2L-SrI2 / ML-r²SCAN+rVV10 (remark: this method failed a lab check) / work of separation 0.18 J/m²
2L-Mg2In2S5 / ML-r²SCAN+rVV10 (remark: this method failed a lab check) / work of separation 0.33 J/m²
2L-SnCPF3O3 / ML-r²SCAN+rVV10 (remark: this method failed a lab check) / work of separation 0.21 J/m²
2L-CrS / ML-r²SCAN+rVV10 (remark: this method failed a lab check) / work of separation 0.41 J/m²
2L-W2TeCl10 / ML-r²SCAN+rVV10 (remark: this method failed a lab check) / work of separation 0.21 J/m²
2L-Nb3IrS8 / ML-r²SCAN+rVV10 (remark: this method failed a lab check) / work of separation 0.35 J/m²
2L-Zr3Nb2 / ML-r²SCAN+rVV10 (remark: this method failed a lab check) / work of separation 0.39 J/m²
2L-Nb2CuSe4 / ML-r²SCAN+rVV10 (remark: this method failed a lab check) / work of separation 0.40 J/m²